ML estimates.

ML-r2SCAN gives CrI2·2H2O [C2/m] a highest polar longitudinal optical phonon frequency of 3686 cm-1. ML-r2SCAN+U and PBEsol+U gives CaMn<sub>4</sub>O<sub>9</sub> [P2/c] a highest polar longitudinal optical phonon frequency of 781 cm-1. ML-r2SCAN predicts that pyrochlore-type lanthanum zirconate has a highest polar longitudinal optical phonon frequency of 681 cm-1. ML-r2SCAN and HSE06 predicts that La<sub>4</sub>Sc<sub>2</sub>MoO<sub>12</sub> [Pm-3m] has a highest polar longitudinal optical phonon frequency of 765 cm-1. ML-r2SCAN predicts that Rb<sub>4</sub>PbF<sub>6</sub> [R-3c] has a highest polar longitudinal optical phonon frequency of 326 cm-1. ML-r2SCAN and r2SCAN+rVV10 gives CsMgAs [P63/mmc] a highest polar longitudinal optical phonon frequency of 319 cm-1. ML-r2SCAN+rVV10 and r2SCAN predicts that ordered HfTe<sub>0.5</sub>Se<sub>1.5</sub> [P3m1] has a highest polar longitudinal optical phonon frequency of 224 cm-1. ML-r2SCAN and r2SCAN+rVV10 gives Mn4PO12 [R-3m] a highest polar longitudinal optical phonon frequency of 992 cm-1. ML-r2SCAN gives HgGa<sub>2</sub>S<sub>2</sub> [P6<sub>3</sub>/mmc] a highest polar longitudinal optical phonon frequency of 359 cm-1. ML-r2SCAN predicts that KBa<sub>2</sub>VO<sub>5</sub> [I4/mcm] has a highest polar longitudinal optical phonon frequency of 904 cm-1. ML-r2SCAN predicts that lanthanum scandate [Pnma] has a highest polar longitudinal optical phonon frequency of 667 cm-1. ML-r2SCAN+U and HSE06 gives FrWF<sub>6</sub> [P-1] a highest polar longitudinal optical phonon frequency of 680 cm-1.